Task: estimate the ML-r²SCANh result for Cu16ZnGa6ZrMn8S32 in P1.
Answer: energy of formation -0.8 eV per atom

Q: What does ML-r²SCAN give for La8AgGa2 in C2/m?
A: The predicted band gap is 0.0 eV.

Q: What does ML-r²SCAN give for Ta3B4 on AlN(0001)?
A: The interface energy is 2.7 J/m².

Q: What does ML-r²SCAN give for BaNiAuGe5 in Cm?
A: The plasma frequency is 4.2 eV.